The numbers that follow are not calculations or measurements: all are machine-learned estimates of what the specified method would give. Some random noise has been added.

For an extra B atom between lattice sites at the SiGe(001) face beneath a layer of amorphous Nb0.9Ti0.1O2.45 (remark: an idealized interface; a learned potential made the glass), the interfacial segregation energy (energy at the preferred interface site, taking the semiconductor interior as zero) expected from estimated r2SCAN is about -3.5 eV.
Evaluating the defect binding energy (pair and separate parts all uncharged, positive means bound) for a pair of adjacent defects in Si comprising a substitutional vanadium atom and the Sn-on-Si substitution with estimated HSE06 gives 0.7 eV.
Question: For the Sc_i defect as a nearest neighbour of the Zn interstitial in SiGe, what is the binding energy (cost of moving the two defects far apart, all species neutral) in estimated HSE06? Answer: 1.2 eV.
Applied to the interface between Pd(001) and SnO2(101) (rutile structure) containing 8.6 atoms of B per square nanometre (remark: not checked against measurements), estimated r2SCAN gives the interfacial work of separation as 1.7 J/m².
For a system consisting of a single Hf interstitial at the plane of contact between La and Si(001) (remark: an idealized interface), the estimated r2SCAN segregation energy (energy change on moving the dopant from inside the semiconductor to its most stable interface site) is -1.54 eV.
We consider In(101) on tetragonal zirconia-type ZrO2(001) with Ti impurities at 6.8e14 cm⁻² between them (remark: this method failed a lab check: a work of adhesion's change between two substrates), for which the estimated r2SCAN+rVV10 relaxed separation work (lower of the values for leaving the impurity on the film or on the substrate) is about 1.7 J/m².
Note on one Co atom in an interstitial position adjacent to a single Fe atom replacing Si in hafnon, HfSiO4 (remark: all defects neutral): defect-defect binding energy with estimated HSE06 is 5.65 eV.
Estimated HSE06 | one H atom in place of a host Mo atom and one Pt atom adsorbed on the sheet on neighbouring sites in monolayer MoTe2 | complex binding energy (sum of the two neutral formation energies minus that of the neutral pair) | 3.9 eV
Within estimated r2SCAN, the minimum segregation energy (interface minus semiconductor interior, at the most favourable site) for substitutional Ga on the Si site sitting between the TiNi3 film and the Si(111) surface (remark: an idealized interface) comes to -0.71 eV.
